Surrogate-model predictions

- monoclinic O2Zr, Na_Zr–Li_i complex: surrogate HSE06 binding energy (positive if they attract) (Na_Zr(+1) + Li_i(+1) → Na_Zr–Li_i(+2)) 0.22 eV
- cubic In2O3, F_i–N_i complex: surrogate HSE06 binding energy (positive if they attract) (F_i(-1) + N_i(+1) → F_i–N_i(0)) 0.84 eV